Ba4PtSi3O12 (space group P3m1); ML-r2SCAN meta-GGA; ab-plane effective electron mass: 6.9 m0
C$_{10}$H$_{20}$N$_{2}$PTe$_{4}$ (space group P2$_{1}$/c); ML-r2SCAN with spin–orbit coupling; valence-band spin splitting: 0.00 meV
BeCuH$_{4}$C$_{4}$O$_{12}$ (space group P-1), at T = 300 K; ML-r2SCAN+rVV10; heat-capacity-weighted anharmonic linewidth-to-frequency ratio in percent: 3.97
Zn$_{2}$AlPO$_{6}$ (space group C2/c); ML-r2SCAN meta-GGA; predicted logarithmic volume derivative of the minimum direct bandgap: -6.73 eV
NaTl$_{2}$SbSe$_{4}$ (space group I-4); ML-r2SCAN+rVV10; c-axis hole effective mass: 0.98 m0
Tl$_{2}$MnF$_{6}$ (space group P6$_{3}$mc); ML-r2SCAN+U shifted to the HSE06 gap; birefringence (λ = 589 nm): 0.0173
Cs$_{3}$Al$_{2}$As$_{3}$ (space group P2$_{1}$/m); ML-r2SCAN meta-GGA; density ρ: 4.32 g/cc
TiHSBr (space group R3m); ML-r2SCAN+rVV10 shifted to the HSE06 gap; refractive index perpendicular to the c axis at 589 nm: 3.52